Approximate values from a learned model for known or invented materials (not simulated directly).

NaBaScSi₂O₇ (space group P2₁/m) by ML-DFT-r2SCAN => estimated band gap 5.3 eV
Hf8AlAs2Ir2 (space group P4/mcc) by ML-DFT-r2SCAN => estimated band gap 0.0 eV
Li5PdF8 (space group Cmmm) by ML-r²SCAN+U => estimated band gap 1.4 eV
Ce3AmIn4O14 (space group R-3m) by ML-r²SCAN+U => estimated band gap 0.8 eV
Cd15RhO8Te8 (space group C2) by ML-r²SCAN+rVV10 => estimated band gap 0.0 eV
Pr₂Th₂Te₃Se₉ (space group I4mm) by ML-DFT-r2SCAN (remark: 4f levels left out) => estimated band gap 0.0 eV
SrAsO₂Cl (space group P2₁/m) by ML-DFT-r2SCAN => estimated band gap 4.0 eV
K₂LiErH₆ (space group Fm-3m) by ML-DFT-r2SCAN (remark: 4f levels left out) => estimated band gap 3.1 eV
Na5Sr6Mg7 (space group P-3m1) by ML-DFT-r2SCAN => estimated band gap 0.0 eV
Sr2Sc2O5 (space group P4/mmm) by ML-DFT-r2SCAN => estimated band gap 2.3 eV
Sr2CrSbO6 (space group P21/c) by ML-r²SCAN+U => estimated band gap 2.2 eV
NdZnPO (space group P4/nmm) by ML-DFT-r2SCAN (remark: 4f levels left out) => estimated band gap 1.2 eV